All values below are estimates from a machine-learned model of what the named method would give, not calculations or measurements. Some random noise has been added.

When the Zn(0001)/Al2O3(0001) (corundum structure) interface with 3.8 atoms/nm² of Cl (remark: this method failed a lab check: a work of adhesion's change between two substrates) is treated with surrogate r2SCAN+rVV10, the impurity-modified work of separation is 0.59 J/m2.
Surrogate r2SCAN puts the relaxed film-substrate work of separation for the NiAl(110)/rock salt-type ZrC(001) interface with O at 0.42 monolayer coverage (remark: not checked against measurements) at 0.3 J/m2.
Within surrogate HSE06, the pair binding energy for the N vacancy adjacent to a single Bi atom replacing Si in Si2N2O (Cmc21) (remark: all defects neutral) comes to about 6.11 eV.
[surrogate r2SCAN] The segregation energy (energy change on moving the dopant from inside the semiconductor to its most stable interface site) for substitutional Ga on the Si site in the interfacial region of WB2/Si(111) (remark: an idealized interface) is -1.36 eV.
Evaluating the interstitial trapping energy (energy before capture minus energy after, neutral charge states throughout) for one Ru atom in an interstitial position held at a vacant site bordered by one In in substitutional positions in Ge (Fd-3m) with surrogate HSE06 gives about 2.9 eV.
In the surrogate HSE06 description of SrTiO3 containing a single O interstitial and the W interstitial as nearest neighbours (remark: all defects neutral), the defect-pair binding energy is about 3.94 eV.
Surrogate r2SCAN predicts the segregation energy per atom (most stable interface position minus a position inside the semiconductor) for Al substituting for Si where Sc2Pt meets Si(110) (remark: an idealized interface) to be about -1.5 eV.
With exchange and correlation described by surrogate HSE06, the sequential binding energy (energy with which the preformed neutral cluster holds one further neutral interstitial) for the Au_i defect held at a monovacancy with three Sn substituted in its first shell in silicon is 3.28 eV.
For the relaxed separation work of the Sn(100)/lithium niobate-type LiNbO3(11-20) boundary decorated with 4.9 C atoms per square nanometre (remark: this method failed a lab check: a work of adhesion's change between two substrates), surrogate r2SCAN+rVV10 yields 0.4 J/m2.
Estimated pair binding strength (energy by which the neutral pair lies below its separate neutral constituents) for Si2N2O with substitutional Cl on the O site sitting right next to P on the N sublattice (surrogate HSE06): 1.2 eV.
Evaluating the work of separation (relaxed, with the impurity staying on whichever surface gives the lower energy) for Ti5Si3(10-10) (Mn5Si3 structure) covered first with H at an areal density of 14.1 nm^-2 and then with In(101) (remark: this method has passed no lab check, and failed one on pairs that react) with surrogate r2SCAN+rVV10 gives 0.9 J/m2.
For the pairwise binding energy for O occupying one N site paired with an interstitial Pt atom at nearest-neighbour distance in AlN (P63mc) (remark: all defects neutral), the surrogate HSE06 value is 1.1 eV.
Note on an interstitial B atom added to a monovacancy with three S substituted in its first shell in germanium: incremental binding energy (separate cluster and interstitial minus the combined complex, all neutral) with surrogate HSE06 is 2.05 eV.
The surrogate r2SCAN result for the segregation energy per dopant atom of C at an interstitial site at the CoSi/Si(111) interface (remark: an idealized interface) is -2.03 eV.
The surrogate r2SCAN+rVV10 value of the relaxed separation energy per unit area for the interface between Mo(110) and TiO2-ended cubic perovskite-type SrTiO3(001) containing an amount of C equivalent to 0.44 ML (remark: this method failed a lab check: a work of adhesion's change between two substrates) is 1.2 J/m².
